A fitted model's guesses for possibly hypothetical materials (not simulated directly):

According to ML-r2SCAN meta-GGA, melt-quenched amorphous Al2O3–La2O3–TiO2–HfO2 (28.2 mol% Al2O3, 24.4 mol% La2O3, 24.4 mol% TiO2, 22.9 mol% HfO2) (remark: a learned potential made the glass) has a static dielectric constant of 18.0. According to ML-r2SCAN meta-GGA, melt-quenched amorphous Hf35Te54Se11 (at.%) (remark: a learned potential made the glass) has a static dielectric constant of 19.6. According to ML-r2SCAN meta-GGA, melt-quenched amorphous SnO2–Ga2O3–In2O3–WO3 (71.2 mol% SnO2, 15.3 mol% Ga2O3, 7.4 mol% In2O3, 6.1 mol% WO3) (remark: a learned potential made the glass) has a static dielectric constant of 14.2. According to ML-r2SCAN meta-GGA, amorphous W22Ta26Ag52 (remark: a learned potential made the glass) has a static dielectric constant of 18.5. At the ML-r2SCAN meta-GGA level, melt-quenched amorphous HfO2–Ga2O3–TiO2 (46.4 mol% HfO2, 19 mol% Ga2O3, 34.5 mol% TiO2) (remark: a learned potential made the glass) shows a static dielectric constant of 18.5. According to ML-r2SCAN meta-GGA, amorphous W96Ge4 oxide (remark: a learned potential made the glass) has a static dielectric constant of 11.9. According to ML-r2SCAN meta-GGA, melt-quenched amorphous Hf0.54Ta0.39Sc0.07O1.71N0.3 (remark: a learned potential made the glass) has a static dielectric constant of 21.3. According to ML-r2SCAN meta-GGA, melt-quenched amorphous HfO2–MgO–Nb2O5 (52.4 mol% HfO2, 42.9 mol% MgO, 4.7 mol% Nb2O5) (remark: a learned potential made the glass) has a static dielectric constant of 17.1. At the ML-r2SCAN meta-GGA level, amorphous As45S38Se17 (remark: a learned potential made the glass) shows a static dielectric constant of 9.9. According to ML-r2SCAN meta-GGA, melt-quenched amorphous ZnO–SiO2–WO3 (79 mol% ZnO, 16 mol% SiO2, 5 mol% WO3) (remark: a learned potential made the glass) has a static dielectric constant of 11.4. At the ML-r2SCAN meta-GGA level, melt-quenched amorphous Ge27Si23Se50 (at.%) (remark: a learned potential made the glass) shows a static dielectric constant of 11.7. At the ML-r2SCAN meta-GGA level, amorphous In14S12Te74 (remark: a learned potential made the glass) shows a static dielectric constant of 33.2. According to ML-r2SCAN meta-GGA, melt-quenched amorphous In2O3–SnO2–Ga2O3–ZnO (80.6 mol% In2O3, 9.3 mol% SnO2, 4.6 mol% Ga2O3, 5.6 mol% ZnO) (remark: a learned potential made the glass) has a static dielectric constant of 15.8. At the ML-r2SCAN meta-GGA level, melt-quenched amorphous La0.8Al0.12Si0.08O0.63N0.61 (remark: a learned potential made the glass) shows a static dielectric constant of 27.0. At the ML-r2SCAN meta-GGA level, melt-quenched amorphous B41H20N29Si10 (2.051 g/cm3) (remark: a learned potential made the glass) shows a static dielectric constant of 7.32. At the ML-r2SCAN meta-GGA level, melt-quenched amorphous Ge15Te70S15 (at.%) (remark: a learned potential made the glass) shows a static dielectric constant of 25.8. At the ML-r2SCAN meta-GGA level, amorphous Si61Ti16Mo13Sr10 oxide (remark: a learned potential made the glass) shows a static dielectric constant of 7.26. According to ML-r2SCAN meta-GGA, melt-quenched amorphous TiO2-ZrO2-GeO2 (molar ratio 56:40:4) (remark: a learned potential made the glass) has a static dielectric constant of 26.0. At the ML-r2SCAN meta-GGA level, melt-quenched amorphous Zr19C20N30H31 (at.%, 2.212 g/cm3) (remark: a learned potential made the glass) shows a static dielectric constant of 14.0. According to ML-r2SCAN meta-GGA, amorphous In72Zn17Ge11 oxide (remark: a learned potential made the glass) has a static dielectric constant of 15.0. At the ML-r2SCAN meta-GGA level, amorphous Ta70Hf21Al9 oxide (remark: a learned potential made the glass) shows a static dielectric constant of 17.0. At the ML-r2SCAN meta-GGA level, amorphous Si76Sr14K6P4 oxide (remark: a learned potential made the glass) shows a static dielectric constant of 5.55. According to ML-r2SCAN meta-GGA, melt-quenched amorphous As15Sb20Se65 (at.%) (remark: a learned potential made the glass) has a static dielectric constant of 18.5. At the ML-r2SCAN meta-GGA level, melt-quenched amorphous Sn4Ge29Te23Se44 (at.%) (remark: a learned potential made the glass) shows a static dielectric constant of 15.0. According to ML-r2SCAN meta-GGA, amorphous La38Al36Ti26 oxide (remark: a learned potential made the glass) has a static dielectric constant of 18.4. At the ML-r2SCAN meta-GGA level, melt-quenched amorphous Ge20As5Se48S27 (at.%) (remark: a learned potential made the glass) shows a static dielectric constant of 6.99. At the ML-r2SCAN meta-GGA level, melt-quenched amorphous Si0.87Al0.13O1.41N0.35 (remark: a learned potential made the glass) shows a static dielectric constant of 5.02. At the ML-r2SCAN meta-GGA level, melt-quenched amorphous Al2O3-In2O3 (molar ratio 56:44) (remark: a learned potential made the glass) shows a static dielectric constant of 11.7. At the ML-r2SCAN meta-GGA level, melt-quenched amorphous Ge26Te27Se47 (at.%) (remark: a learned potential made the glass) shows a static dielectric constant of 12.7. According to ML-r2SCAN meta-GGA, melt-quenched amorphous Si0.64Sc0.36O0.61N0.81 (remark: a learned potential made the glass) has a static dielectric constant of 12.1. At the ML-r2SCAN meta-GGA level, a-Y–Si–B–O–N (19.8 at.% Y, 16 at.% Si, 6.3 at.% B, 31.9 at.% O and 26.1 at.% N) (remark: a learned potential made the glass) shows a static dielectric constant of 13.5. At the ML-r2SCAN meta-GGA level, melt-quenched amorphous Nb2O5–Ga2O3–TiO2 (56.5 mol% Nb2O5, 17.4 mol% Ga2O3, 26.1 mol% TiO2) (remark: a learned potential made the glass) shows a static dielectric constant of 20.6.